Surrogate-model predictions

Within ML-estimated r²SCAN+rVV10, cubic AlSb(110) with a rhombohedral KHoS2(10-14) overlayer is found to have a work of separation per unit area of 0.57 J/m².
tetragonal SnO2(100) with a cubic Co2MnSi(111) overlayer was studied in ML-estimated r²SCAN+rVV10 (remark: this method failed a lab check: work of separation), where its work of separation per unit area equals 2.29 J/m².
P63/mmc Mg(0001) on F-43m LuNiSb(110) was studied in ML-estimated r²SCAN+rVV10 (remark: this method failed a lab check: work of separation), where its work of separation per unit area equals 1.48 J/m².
Within ML-estimated r²SCAN+rVV10, orthorhombic Sr3GeO(100) with a rhombohedral ZnTiO3(10-14) overlayer is found to have a work of separation per unit area of 1.39 J/m².